These calculated values have been blurred a little, so none is exact

{"compound": "wurtzite AlN", "system": "nearest-neighbour configuration of the Zn_Al substitutional defect and substitutional O on the N site", "method": "approximate HSE06", "binding energy of the 0 complex [eV]": 0.91}
{"compound": "m-ZrO2", "system": "vacancy on the O sublattice directly beside Ge on the Zr sublattice", "method": "approximate HSE06", "binding energy (positive if they attract) (between neutral defects) [eV]": 1.98}
{"compound": "wurtzite GaN", "system": "Fe-on-Ga substitution directly beside P occupying one N site", "method": "approximate HSE06", "energy lowering upon pairing, Fe_Ga(0) + P_N(0) → Fe_Ga–P_N(0) [eV]": 0.11}
{"compound": "bulk 2H-WSe2", "system": "extra H atom between lattice sites with a vacancy on the W sublattice as its nearest neighbour", "method": "approximate HSE06", "binding energy for all-neutral constituents [eV]": 1.16}
{"compound": "α-Al2O3", "system": "Ge substituting for Al immediately neighbouring the Ca_Al substitutional defect", "method": "approximate HSE06", "binding energy (positive if they attract) (between neutral defects) [eV]": 5.78}
{"compound": "bulk 2H-MoS2", "system": "nearest-neighbor pair of the molybdenum vacancy and niobium in place of one molybdenum atom", "method": "approximate HSE06", "energy lowering upon pairing, Nb_Mo(-1) + v_Mo(0) → Nb_Mo–v_Mo(-1) [eV]": 0.66}
{"compound": "4H-SiC", "system": "complex of titanium substituting for silicon and an extra, interstitial fluorine atom", "method": "approximate HSE06", "charge-conserving binding energy for Ti_Si(0) + F_i(+1) → Ti_Si–F_i(+1) [eV]": 1.28}
{"compound": "baddeleyite-type HfO2", "system": "Ca in place of one Hf atom paired with Lu in place of one Hf atom", "method": "approximate HSE06", "binding energy of the complex formed via Ca_Hf(-2) + Lu_Hf(-1) → Ca_Hf–Lu_Hf(-3) [eV]": -0.38}
{"compound": "β-Si3N4", "system": "Ti substituting for Si paired with a single Ge atom replacing Si at nearest-neighbour distance", "method": "approximate HSE06", "fixed-charge binding energy (q = -1) [eV]": -0.31}
{"compound": "hafnon (HfSiO4)", "system": "nearest-neighbor pair of a Si atom occupying a Hf site and B replacing a Si atom", "method": "approximate HSE06", "fixed-charge binding energy (q = -2) [eV]": 0.49}
{"compound": "β-Ga2O3", "system": "substitutional sulfur on the oxygen sublattice paired with tin at a gallium site", "method": "approximate HSE06", "remark": "S_O–Sn_Ga(+5) may not be converged; S_O(+4) may not be converged; the host may rearrange around S_O(+4)", "complex binding energy with E_F at the host's own trapped hole's level [eV]": -1.67}
{"compound": "α-quartz SiO2", "system": "O vacancy beside Al in place of one Si atom", "method": "approximate HSE06", "binding energy in the neutral charge state [eV]": 2.21}
{"compound": "litharge-type SnO", "system": "O vacancy next to the Na-on-Sn substitution", "method": "approximate HSE06", "reaction energy gain for Na_Sn(-1) + v_O(+2) → Na_Sn–v_O(+1) [eV]": 0.93}
{"compound": "Hf0.5Zr0.5O2 in hafnia's polar orthorhombic form, with Hf and Zr in alternate (001) planes", "system": "1NN complex of a single Ga atom replacing Hf with Y at a site normally held by Zr", "method": "approximate HSE06", "remark": "the host may rearrange around Ga_Hf–Y_Zr(+1); the host may rearrange around Ga_Hf(+1)", "pair binding energy (Ga_Hf(+1) + Y_Zr(0) → Ga_Hf–Y_Zr(+1)) [eV]": 1.21}
{"compound": "cubic Sc2O3", "space_group": "Ia-3", "system": "Si_Sc substitutional defect as a nearest neighbour of the N_O substitutional defect", "method": "approximate HSE06", "stabilization energy of the pair in N_O(-1) + Si_Sc(-1) → N_O–Si_Sc(-2) [eV]": 0.44}
{"compound": "bixbyite In2O3", "space_group": "Ia-3", "system": "complex of a single O interstitial and the Hf-on-In substitution at nearest-neighbour separation", "method": "approximate HSE06", "fixed-charge binding energy (q = -1) [eV]": 1.48}
{"compound": "zinc-blende AlAs", "space_group": "F-43m", "system": "complex of Be substituting for Al and substitutional Si on the Al sublattice", "method": "approximate HSE06", "binding energy for all-neutral constituents [eV]": 2.7}
{"compound": "diamond cubic Si", "system": "Se_Si-O_i pair", "method": "approximate HSE06", "binding energy for E_F pinned at the valence band's top [eV]": -0.03}
{"compound": "hexagonal La2O3", "system": "germanium at a lanthanum site beside a germanium atom occupying a lanthanum site", "method": "approximate HSE06", "remark": "some electrons of Ge_La–Ge_La(-4) may be the host's own; Ge_La–Ge_La(-4) may not be converged; the host may rearrange around Ge_La–Ge_La(-4)", "fixed-charge binding energy (q = -4) [eV]": 0.25}
{"compound": "CaF2", "space_group": "Fm-3m", "system": "extra F atom between lattice sites as a nearest neighbour of the H interstitial", "method": "approximate HSE06", "association energy for F_i(-1) + H_i(-1) → F_i–H_i(-2) [eV]": -0.76}
{"compound": "germanium", "system": "Sn on Ge's site next to interstitial F", "method": "approximate HSE06", "binding energy of the neutral pair [eV]": -0.06}
{"compound": "zinc-blende ZnSe", "space_group": "F-43m", "system": "Al_Zn-Al_Zn complex", "method": "approximate HSE06", "E_B (neutral) [eV]": -0.37}
{"compound": "diamond", "system": "nearest-neighbor pair of a vacancy on the C site and a missing C atom", "method": "approximate HSE06", "complex binding energy, v_C(-1) + v_C(0) → v_C–v_C(-1) [eV]": 3.72}
{"compound": "orthorhombic Si2N2O", "system": "vacancy on the Si sublattice with F substituting for O as its nearest neighbour", "method": "approximate HSE06", "remark": "the host may rearrange around F_O–v_Si(0); v_Si can rearrange into a lower defect", "binding energy for F_O(+1) + v_Si(-1) → F_O–v_Si(0) [eV]": 3.51}
{"compound": "rutile SnO2", "system": "N_O substitution paired with substitutional Nb on the Sn sublattice", "method": "approximate HSE06", "binding energy associated with N_O(-1) + Nb_Sn(+1) → N_O–Nb_Sn(0) [eV]": 1.06}
{"compound": "cubic Y2O3", "system": "Al on Y's site next to F on O's site", "method": "approximate HSE06", "pair binding energy at total charge +1 [eV]": 0.42}
{"compound": "InGaZnO4", "space_group": "P2/m", "system": "N_O-N_O pair, an ordered alloy", "method": "approximate HSE06", "remark": "N_O–N_O(+4) can rearrange into a lower defect; N_O–N_O(+4) may not be converged; N_O(+4) may not be converged", "binding energy (positive if they attract) (N_O(0) + N_O(+4) → N_O–N_O(+4)) [eV]": 3.19}
{"compound": "cubic BAs", "space_group": "F-43m", "system": "Si_As-Si_B pair", "method": "approximate HSE06", "binding energy evaluated at mid-gap [eV]": 0.94}
{"compound": "wurtzite BeO", "space_group": "P63mc", "system": "vacant Be site beside a Be vacancy", "method": "approximate HSE06", "remark": "v_Be–v_Be can rearrange into a lower defect", "pair binding energy (v_Be(-1) + v_Be(0) → v_Be–v_Be(-1)) [eV]": 0.59}
{"compound": "zinc-blende GaAs", "space_group": "F-43m", "system": "S_As-Si_Ga pair", "method": "approximate HSE06", "association energy for S_As(+1) + Si_Ga(+1) + 2 e⁻ → S_As–Si_Ga(0) [eV]": 0.11}
{"compound": "rock-salt MgO", "system": "complex of lithium on the magnesium site and an oxygen vacancy", "method": "approximate HSE06", "binding energy evaluated at mid-gap [eV]": 0.91}